Machine-learning estimates, not calculations

Compound & Space group & System & Theory & Result \\
\hline
carbon & #227 & vanadium at a substitutional site paired with beryllium at a substitutional site & ML-predicted HSE06 & binding energy (positive if they attract) (Be_C(0) + vanadium_C(+1) → Be_C–vanadium_C(+1)) 3.84 eV \\
aluminum nitride & - & $\mathrm{Sr_{Al}}$–$\mathrm{B_{Al}}$ & estimated HSE06 & binding energy (positive if they attract) (B_Al(0) + Sr_Al(-1) → B_Al–Sr_Al(-1)) 0.62 eV \\